hafnium barium aluminum oxynitride glass (Ba/(Hf+Ba+Al) = 0.21, Al/(Hf+Ba+Al) = 0.17, N/(N+O) = 0.23)
functional: ML-r²SCAN
remark: a learned potential made the glass
static dielectric constant: 16.6

Ge₀.₄₃Bi₀.₃₇Se₀.₂ glass
functional: ML-r²SCAN
remark: a learned potential made the glass
static dielectric constant: 31.9

Si₀.₇₇Zr₀.₂Al₀.₀₃O₁.₉₈ glass
functional: ML-r²SCAN
remark: a learned potential made the glass
static dielectric constant: 5.59

Si₀.₆₂Pb₀.₃₈O₁.₆₂ glass
functional: ML-r²SCAN
remark: a learned potential made the glass
static dielectric constant: 9.4

amorphous P61Bi39 oxide
functional: ML-r²SCAN
remark: a learned potential made the glass
static dielectric constant: 13.2

O₀.₇₁Sb₀.₁₆Ge₀.₁₃ glass
functional: ML-r²SCAN
remark: a learned potential made the glass
static dielectric constant: 10.4

Ba₀.₈₁Ta₀.₁₉O₁.₂₉ glass
functional: ML-r²SCAN
remark: a learned potential made the glass
static dielectric constant: 16.5

amorphous Hf80Mo15Zr5 oxide
functional: ML-r²SCAN
remark: a learned potential made the glass
static dielectric constant: 18.7

amorphous titanium-germanium-selenium (44 at.% Ti, 33 at.% Ge and 23 at.% Se)
functional: ML-r²SCAN
remark: a learned potential made the glass
static dielectric constant: 18.7

zirconium lutetium yttrium aluminum oxynitride glass (Lu/(Zr+Lu+Y+Al) = 0.18, Y/(Zr+Lu+Y+Al) = 0.11, Al/(Zr+Lu+Y+Al) = 0.07, N/(N+O) = 0.54)
functional: ML-r²SCAN
remark: a learned potential made the glass
static dielectric constant: 25.1

amorphous Ti74Ge26 oxynitride with 35% N
functional: ML-r²SCAN
remark: a learned potential made the glass
static dielectric constant: 25.8

amorphous In75W16Zn9 oxide
functional: ML-r²SCAN
remark: a learned potential made the glass
static dielectric constant: 17.2

Se₀.₆₈Ga₀.₃₂ glass
functional: ML-r²SCAN
remark: a learned potential made the glass
static dielectric constant: 11.2

silicon hafnium oxynitride glass (Hf/(Si+Hf) = 0.08, N/(N+O) = 0.05)
functional: ML-r²SCAN
remark: a learned potential made the glass
static dielectric constant: 4.55

SnGaInOx glass (Sn:Ga:In = 75:21:4)
functional: ML-r²SCAN
remark: a learned potential made the glass
static dielectric constant: 14.2

Si₀.₆₇Mg₀.₂₅Li₀.₀₈O₁.₆₃ glass
functional: ML-r²SCAN
remark: a learned potential made the glass
static dielectric constant: 5.58

Zn₀.₆₁Sn₀.₂₉Ge₀.₁O₁.₃₉ glass
functional: ML-r²SCAN
remark: a learned potential made the glass
static dielectric constant: 13.6

Ge₀.₉₁Si₀.₀₉Ox glass
functional: ML-r²SCAN
remark: a learned potential made the glass
static dielectric constant: 5.41

Hf₀.₄₃La₀.₄Si₀.₁₇O₁.₈ glass
functional: ML-r²SCAN
remark: a learned potential made the glass
static dielectric constant: 18.6

Ga₀.₅₂Se₀.₃₃Ge₀.₁₅ glass
functional: ML-r²SCAN
remark: a learned potential made the glass
static dielectric constant: 17.0

S₀.₄₇Sr₀.₂₈Ge₀.₁₄Se₀.₁₁ glass
functional: ML-r²SCAN
remark: a learned potential made the glass
static dielectric constant: 11.8

Ge₀.₆₄S₀.₂₂As₀.₁₄ glass
functional: ML-r²SCAN
remark: a learned potential made the glass
static dielectric constant: 21.6

amorphous La37Ba24Nb20Co19 oxide
functional: ML-r²SCAN
remark: a learned potential made the glass
static dielectric constant: 18.8

K₀.₄₅Zr₀.₃₅Ta₀.₂O₁.₄₃ glass
functional: ML-r²SCAN
remark: a learned potential made the glass
static dielectric constant: 13.9